At the ML-DFT-HSE06 level, orthorhombic ordered Hg0.5Cd0.5Se in No. 33 shows an electronic dielectric constant of 7.67. According to ML-DFT-r2SCAN, dilute-limit Cu incorporation in face-centered cubic Pd has a heat of solution ΔH_sol from the pure element of -0.19 eV.